These calculated values have been blurred a little, so none is exact

crystal & space group & system & theory & remark & result \\
\hline
β-Si3N4 & P63/m & C on N's site next to C on N's site & approximate HSE06 & - & pairing energy (positive = bound) for C$_{\mathrm{N}}^{-}$ + C$_{\mathrm{N}}^{-}$ → (C$_{\mathrm{N}}$-C$_{\mathrm{N}}$)$^{2-}$ -0.64 eV \\
low quartz (O$_2$Si) & - & pair made of an O vacancy and a P substitutional on Si (V$_{\mathrm{O}}$–P$_{\mathrm{Si}}$) & approximate HSE06 & - & pairing energy (positive = bound) for neutral pair from neutral constituents 1.72 eV \\
OZn & - & pair made of the Zn self-interstitial and a Na substitutional on Zn (Zn$_{\mathrm{i}}$–Na$_{\mathrm{Zn}}$) & approximate HSE06 & Na_Zn–Zn_i(+1) has rearranged away from the named sites; a level of Na_Zn may be missing & pairing energy (positive = bound) for neutral pair from neutral constituents 5.42 eV \\
GeO2 & P3121 & Co migration by the interstitial mechanism, α-quartz, charge +2, unpaired electrons: 3 & approximate r2SCAN & - & migration barrier E$_m$ in the [0 0 1] direction 0.59 eV \\
hexagonal La$_2$O$_3$ & P$\bar{3}$m1, No. 164 & pair made of a N substitutional on O and a Hf substitutional on La (N$_{\mathrm{O}}$–Hf$_{\mathrm{La}}$) & approximate HSE06 & a level of Hf_La–N_O(-1) may be missing & acceptor level (0/-) below E$_c$ 0.49 eV \\
rhombohedral FOY & R$\bar{3}$m, No. 166 & interstitial Ag diffusion, +1 charge state & approximate HSE06 & - & 3D migration barrier 2.49 eV \\
MgO & - & Mg-vacancy-assisted migration of Mg-site Be, -2 charge state & approximate r2SCAN & - & 3D migration barrier 2.11 eV \\
GaAs & F-43m & B migration by the vacancy mechanism, zinc-blende, on Ga's site, paired with a vacancy of Ga, charge -3 & approximate r2SCAN & - & 3D migration barrier 2.75 eV \\
HfSiO4 & I41/amd & Si on Hf's site next to Ti on Hf's site & approximate HSE06 & the host may rearrange around Si_Hf–Ti_Hf(+2) & double donor level (2+/+) above E$_v$ -0.02 eV \\
monoclinic HfO$_2$ & P2$_1$/c, No. 14 & pair made of an Y substitutional on Hf and a S substitutional on O (Y$_{\mathrm{Hf}}$–S$_{\mathrm{O}}$) & approximate HSE06 & the host may rearrange around S_O–Y_Hf(+5); S_O–Y_Hf(+5) may not be converged; a level of S_O–Y_Hf may be missing & transition level (5+/3+) above E$_v$ 0.85 eV \\
TeZn & - & Zn vacancy (V$_{\mathrm{Zn}}$) & approximate HSE06 & - & double acceptor level (-/2-) above E$_v$ 0.72 eV \\
alpha-Al2O3 & R-3c & C on O's site next to Mg on Al's site & approximate HSE06 & - & pairing energy (positive = bound) for C$_{\mathrm{O}}^{2+}$ + Mg$_{\mathrm{Al}}^{-}$ → (C$_{\mathrm{O}}$-Mg$_{\mathrm{Al}}$)$^{+}$ 1.05 eV \\
tetragonal O$_3$SrTi & I4/mcm, No. 140 & pair made of a Na substitutional on Sr and a Na substitutional on Sr (Na$_{\mathrm{Sr}}$–Na$_{\mathrm{Sr}}$) & approximate HSE06 & sensitive to the host's soft mode; the perfect host can distort, which the reference lacks; the host may rearrange around Na_Sr–Na_Sr(0) & pairing energy (positive = bound) for neutral pair from neutral constituents 1.16 eV \\
orthorhombic N$_2$OSi$_2$ & Cmc2$_1$, No. 36 & interstitial P diffusion, +1 charge state & approximate r2SCAN & - & migration barrier E$_m$ in the [0 0 1] direction 0.96 eV \\
4H-CSi & P6$_3$mc, No. 186 & C vacancy (V$_{\mathrm{C}}$) & approximate HSE06 & - & donor level (+/0) above E$_v$ 1.96 eV \\
h-BN & - & pair made of a Si substitutional on B and a Mg substitutional on B (Si$_{\mathrm{B}}$–Mg$_{\mathrm{B}}$) & approximate HSE06 & - & pairing energy (positive = bound) for Mg$_{\mathrm{B}}^{-}$ + Si$_{\mathrm{B}}^{+}$ → (Mg$_{\mathrm{B}}$-Si$_{\mathrm{B}}$)$^{0}$ 1.76 eV \\